Machine-learning estimates for real and hypothetical materials.

With ML-r²SCAN, we obtain for amorphous SiO2/HfO2 with an oxide layer of 75% Sn and 25% Zr (remark: a learned potential made the glass; this method failed a lab check; the HfO2 is largely crystalline) a ΔVt of -0.057 V. Calculations on Te/Cs site exchange in cesium manganese telluride (Cs2MnTe2) [Ibam] (charge: 0) with ML-r2SCAN+rVV10 yield a site-exchange energy for two neighboring atoms of 3.81 eV. With ML-HSE06 + SOC, we obtain for the ZnSe/In0.625Al0.375P interface (substrate: GaAs(001)) (remark: this method failed a lab check) a CBO (In0.625Al0.375P relative to ZnSe) of 0.22 eV. Calculations on SrAu2SiSb4 [I222] with ML-r2SCAN+rVV10 yield a bulk elastic modulus of 50.3 GPa.